{"compound": "Mn₃Ir deposited on Al₂O₃", "method": "ML-r²SCAN", "remark": "a learned potential made the glass", "unrelaxed work of separation [J m-2]": 1.96}
{"compound": "crystalline RuTa on amorphous SiO2", "method": "ML-r²SCAN", "remark": "a learned potential made the glass", "unrelaxed work of separation [J m-2]": 2.23}
{"compound": "MoOs deposited on HfO₂, with 2 O/nm² at the interface", "method": "ML-r²SCAN", "remark": "a learned potential made the glass", "unrelaxed work of separation [J m-2]": 2.92}
{"compound": "CdV deposited on ZrO₂", "method": "ML-r²SCAN", "remark": "a learned potential made the glass", "unrelaxed work of separation [J m-2]": 1.04}
{"compound": "Mo₃Nb deposited on ZrO₂, with 2 O/nm² at the interface", "method": "ML-r²SCAN", "remark": "a learned potential made the glass", "unrelaxed work of separation [J m-2]": 3.19}
{"compound": "Tc₃Pt deposited on Al₂O₃, with 7 O/nm² at the interface", "method": "ML-r²SCAN", "remark": "a learned potential made the glass", "unrelaxed work of separation [J m-2]": 1.89}
{"compound": "crystalline WZrN₂ deposited on HfO₂, with 7 O/nm² at the interface", "method": "ML-r²SCAN", "remark": "a learned potential made the glass", "unrelaxed work of separation [J m-2]": 4.11}
{"compound": "Y₃Ga deposited on HfO₂", "method": "ML-r²SCAN", "remark": "a learned potential made the glass", "unrelaxed work of separation [J m-2]": 3.72}
{"compound": "largely disordered AlY deposited on ZrO₂", "method": "ML-r²SCAN", "remark": "a learned potential made the glass", "unrelaxed work of separation [J m-2]": 3.86}
{"compound": "crystalline Re3Ni on amorphous HfO2", "method": "ML-r²SCAN", "remark": "a learned potential made the glass", "unrelaxed work of separation [J m-2]": 2.13}
{"compound": "crystalline Ti3HfN4 on amorphous Al2O3 with 4.5 O/nm² between them", "method": "ML-r²SCAN", "remark": "a learned potential made the glass", "unrelaxed work of separation [J m-2]": 4.09}
{"compound": "Ir₃Ta deposited on HfO₂", "method": "ML-r²SCAN", "remark": "a learned potential made the glass", "unrelaxed work of separation [J m-2]": 2.60}